Properties predicted by machine learning for known or invented materials

1. amorphous magnesium zirconium oxynitride (Zr/(Mg+Zr) = 0.21, N/(N+O) = 0.1): ML-r2SCAN+rVV10 (remark: a learned potential made the glass) formation energy -2.86 eV/atom
2. amorphous Zn53S47 oxide: ML-r2SCAN+rVV10 (remark: a learned potential made the glass) formation energy -1.85 eV/atom
3. a-Ga₀.₃₇Ca₀.₂₂Ge₀.₂₁Ti₀.₂O₁.₅₉: ML-r2SCAN+rVV10 (remark: a learned potential made the glass) formation energy -2.49 eV/atom
4. a-Fe₀.₆₇La₀.₁₅N₀.₁₈: ML-r2SCAN (remark: a learned potential made the glass) formation energy -0.14 eV/atom
5. a-Zr₀.₃₉Hf₀.₃₈Li₀.₂₃O₁.₆₆: ML-r2SCAN+rVV10 (remark: a learned potential made the glass) formation energy -3.52 eV/atom
6. amorphous In82Fe9Sn9 oxide: ML-r2SCAN+rVV10 (remark: a learned potential made the glass) formation energy -1.80 eV/atom
7. a-Si₀.₇₁Al₀.₁₈Ca₀.₁₁O₁.₈: ML-r2SCAN+rVV10 (remark: a learned potential made the glass) formation energy -3.06 eV/atom
8. a-Ga₀.₇₃Si₀.₁₄W₀.₁₃O₁.₇₇: ML-r2SCAN+rVV10 (remark: a learned potential made the glass) formation energy -2.16 eV/atom